Surrogate-model predictions

I4/mmm Sr2TiO4(001) on P-3m1 AgScSe2(10-10) was studied in ML-predicted r2SCAN+rVV10, where its work of separation equals 0.43 J/m².
Within ML-predicted r2SCAN+rVV10, α-Ga(001) on cubic YPt3(111) is found to have a work of separation of 2.68 J/m².
P-43n Ag3PO4(100) on Fddd Ag2SO4(011) was studied in ML-predicted r2SCAN+rVV10, where its work of separation equals 0.85 J/m².
F-43m BeS(110) on Fm-3m Na2Se(110) was studied in ML-predicted r2SCAN+rVV10, where its work of separation equals 0.61 J/m².
Within ML-predicted r2SCAN+rVV10, Pa-3 RuTe2(100) on P-4m2 HgCdTe2(100) [zincblende (110)] is found to have a work of separation of 0.57 J/m².
Within ML-predicted r2SCAN+rVV10, P63/mmc Ti(10-10) on Im-3m Mo(100) is found to have a work of separation of 5.25 J/m².
trigonal Ni2In3(10-10) on cubic MgSe(100) was studied in ML-predicted r2SCAN+rVV10 (remark: this method failed a lab check: work of separation), where its work of separation equals 0.73 J/m².
Pm-3m CuAu3(110) on C2/m Sb2AsS2(20-1) was studied in ML-predicted r2SCAN+rVV10 (remark: this method failed a lab check: work of separation), where its work of separation equals 1.08 J/m².
cubic ScPd3(110) on full-Heusler Co2MnAl(110) was studied in ML-predicted r2SCAN+rVV10, where its work of separation equals 3.88 J/m².
Fm-3m ThP(100) on Pa-3 PtP2(100) was studied in ML-predicted r2SCAN+rVV10 (remark: this method failed a lab check: work of separation), where its work of separation equals 2.3 J/m².
Within ML-predicted r2SCAN+rVV10, cubic YIr2(100) on rhombohedral Bi2Se3(0001) (remark: this method failed a lab check: work of separation) is found to have a work of separation of 1.74 J/m².
Immm Li2PdO2(001) on Cmcm Sr3Sn2O7(100) was studied in ML-predicted r2SCAN+rVV10, where its work of separation equals 0.86 J/m².
orthorhombic Cr3C2(001) on cubic SrF2(110) was studied in ML-predicted r2SCAN+rVV10 (remark: this method failed a lab check: work of separation), where its work of separation equals 0.66 J/m².
Within ML-predicted r2SCAN+rVV10, TaN(10-10) (P-62m) on zircon-type TbPO4(110) (remark: this method failed a lab check: work of separation) is found to have a work of separation of 2.24 J/m².
Within ML-predicted r2SCAN+rVV10, P4/mmm TiAl(001) on R-3m CuGaO2(01-12) (remark: this method failed a lab check: work of separation) is found to have a work of separation of 3.07 J/m².
tetragonal NbP(103) on trigonal MgBr2(0001) was studied in ML-predicted r2SCAN+rVV10 (remark: this method failed a lab check: work of separation), where its work of separation equals 0.22 J/m².
Within ML-predicted r2SCAN+rVV10, Pd(111) on Ga-ended Ti2GaC(0001) (211 MAX structure) (remark: this method has passed no lab check, and failed one on pairs that react) is found to have a work of separation of 4.27 J/m².
cubic SrS(100) on rhombohedral MnTiO3(0001) was studied in ML-predicted r2SCAN+rVV10, where its work of separation equals 1.02 J/m².
cubic RuAl(100) on trirutile-type MgTa2O6(100) was studied in ML-predicted r2SCAN+rVV10 (remark: this method failed a lab check: work of separation), where its work of separation equals 1.73 J/m².
Cd(0001) in contact with SrO(001) (rock salt structure) was studied in ML-predicted r2SCAN+rVV10 (remark: this method failed a lab check: a work of adhesion's change between two substrates), where its work of separation equals 0.72 J/m².
rhombohedral HgIn(10-14) on cubic NbC(100) was studied in ML-predicted r2SCAN+rVV10, where its work of separation equals 1.12 J/m².
Pt(111) in contact with Nb2C(01−11) (anti-CdI2 structure) was studied in ML-predicted r2SCAN+rVV10 (remark: this method has passed no lab check, and failed one on pairs that react), where its work of separation equals 4.58 J/m².
ferroelectric orthorhombic HfO2(100) on cubic CaTe(100) was studied in ML-predicted r2SCAN+rVV10, where its work of separation equals 0.59 J/m².
Within ML-predicted r2SCAN+rVV10, monoclinic Cu6Sn5(001) on face-centered cubic Pd(110) is found to have a work of separation of 3.55 J/m².
P63/mmc Tl(10-11) on Fm-3m CdO(100) was studied in ML-predicted r2SCAN+rVV10 (remark: this method failed a lab check: work of separation), where its work of separation equals 0.8 J/m².
Within ML-predicted r2SCAN+rVV10, cubic LaP(100) on hexagonal CdSe(10-10) is found to have a work of separation of 0.72 J/m².
Pmc21 ScAlN2(110) [wurtzite (10-10)] on R3m BaTiO3(11-20) was studied in ML-predicted r2SCAN+rVV10, where its work of separation equals 1.53 J/m².
CuZn(110) on LaGaO3(100) (orthorhombic perovskite structure) was studied in ML-predicted r2SCAN+rVV10 (remark: this method failed a lab check: a work of adhesion's change between two substrates), where its work of separation equals 1.11 J/m².
tetragonal TiAlN2(110) [rock salt (100)] on orthorhombic GeF2(011) was studied in ML-predicted r2SCAN+rVV10 (remark: this method failed a lab check: work of separation), where its work of separation equals 1.23 J/m².
Within ML-predicted r2SCAN+rVV10, monoclinic NbTe2(20-1) on 1T-PtTe2(0001) is found to have a work of separation of 0.33 J/m².
stannite-type Cu2CdGeTe4(001) on cubic antiperovskite Na3OCl(100) was studied in ML-predicted r2SCAN+rVV10, where its work of separation equals 0.86 J/m².
Within ML-predicted r2SCAN+rVV10, Pnma Ir3Si4(100) on Pnma SrNbO3(010) is found to have a work of separation of 2.18 J/m².